These calculated values have been blurred a little, so none is exact

monoclinic HfO2 (space group P21/c), Sc on Hf's site next to Si on Hf's site by approximate HSE06 (remark: the host may rearrange around Sc_Hf(+1)) -> binding energy (positive if they attract) (Sc_Hf(+1) + Si_Hf(+1) → Sc_Hf–Si_Hf(+2)) 0.46 eV
monoclinic ZrO2 (space group P21/c), chlorine atom occupying an oxygen site next to interstitial fluorine by approximate HSE06 (remark: F_i can rearrange into a lower defect) -> defect-pair binding energy for Cl_O(+1) + F_i(-1) → Cl_O–F_i(0) 0.34 eV